Learned estimates of DFT results for materials that may not exist (not calculations).

When the neutral Ca vacancy in Ca2Pt2V in Fdd2, no. 43 (under calcium-rich conditions) is calculated with ML-DFT (r2SCAN), the ΔEf is 2.31 eV.
We ran ML-DFT (r2SCAN) on the neutral Pd vacancy in Zr3PdZn8 in R3m, no. 160 (under palladium-rich conditions) and found that its ΔEf is 2.03 eV.
We ran ML-r2SCAN+rVV10 on a neutral Al vacancy in RbHgAlSe3 in P21/c (Al-rich) and found that its ΔEf is 4.14 eV.
When the neutral Ag vacancy in HfAgB in P-3m1, no. 164 (under silver-rich conditions) is calculated with ML-DFT (r2SCAN), the ΔEf is 0.86 eV.
We ran ML-DFT (r2SCAN) on the neutral Y vacancy in LaYBiO in P2, no. 3 (under yttrium-rich conditions) and found that its ΔEf is 1.25 eV.
We ran ML-r2SCAN+rVV10 on the neutral Se vacancy in K2AsSe2O2 in Pnnm, no. 58 (under selenium-rich conditions) and found that its ΔEf is 0.75 eV.
We ran ML-DFT (r2SCAN) on the neutral Ir vacancy in Ba2MgIrO6 in R-3m, no. 166 (under iridium-rich conditions) and found that its ΔEf is 7.91 eV.
We ran ML-DFT (r2SCAN) on a neutral Cu vacancy in LiCu2PS4 in Pmn21 (Cu-rich) and found that its ΔEf is 0.59 eV.
When a neutral W vacancy in BiOWSe2 in P4/nmm (W-rich) is calculated with ML-r2SCAN+rVV10, the ΔEf is 2.24 eV.
We ran ML-DFT (r2SCAN) on the neutral Ti vacancy in TiNb3C4 in R-3m, no. 166 (under titanium-rich conditions) and found that its ΔEf is 5.31 eV.
When the neutral La vacancy in LaSc in Pm-3m, no. 221 (under lanthanum-rich conditions) is calculated with ML-DFT (r2SCAN), the ΔEf is 1.68 eV.
When the neutral O vacancy in V2Te2O11 in P-1, no. 2 (under oxygen-rich conditions) is calculated with ML-DFT (r2SCAN), the ΔEf is 1.41 eV.
We ran ML-DFT (r2SCAN) on the neutral O vacancy in LiMg6AlHf8(BO3)16 in R-3, no. 148 (under oxygen-rich conditions) and found that its ΔEf is 6.48 eV.
We ran ML-DFT (r2SCAN) on the neutral O vacancy in magnesium tantalate in Pbcn, no. 60 (under oxygen-rich conditions) and found that its ΔEf is 6.50 eV.
We ran ML-DFT (r2SCAN) on the neutral Cu vacancy in Cu3VS4 in P-43m, no. 215 (under copper-rich conditions) and found that its ΔEf is 1.17 eV.
We ran ML-DFT (r2SCAN) on the neutral N vacancy in Cr6C5N in Pmm2, no. 25 (under nitrogen-rich conditions) and found that its ΔEf is 2.65 eV.
We ran ML-DFT (r2SCAN) on a neutral O vacancy in MgScGaHfO6 in Pc (O-rich) and found that its ΔEf is 5.68 eV.
When the neutral Cu vacancy in sulvanite-type copper tantalum telluride (under copper-rich conditions) is calculated with ML-r2SCAN+rVV10, the ΔEf is 0.87 eV.
When the neutral As vacancy in TaAsO4 in I-4, no. 82 (under arsenic-rich conditions) is calculated with ML-DFT (r2SCAN), the ΔEf is 5.10 eV.
We ran ML-DFT (r2SCAN) on a neutral Y vacancy in CaY7Ag2GeSe6As3 in Cm (Y-rich) and found that its ΔEf is 4.96 eV.
When the neutral N vacancy in ScNb3N4 in P-3m1, no. 164 (under nitrogen-rich conditions) is calculated with ML-DFT (r2SCAN), the ΔEf is 2.75 eV.
When the neutral Ga vacancy in Ga4BiSb3 in Pmn2_1, no. 31 (under gallium-rich conditions) is calculated with ML-DFT (r2SCAN), the ΔEf is 1.45 eV.
We ran ML-r2SCAN+U on a neutral Cu vacancy in Y5Cu2O12 in C2/m (Cu-rich) and found that its ΔEf is 4.60 eV.
We ran ML-DFT (r2SCAN) on the neutral Pd vacancy in Pd3Te2 in Cmcm, no. 63 (under palladium-rich conditions) and found that its ΔEf is 0.35 eV.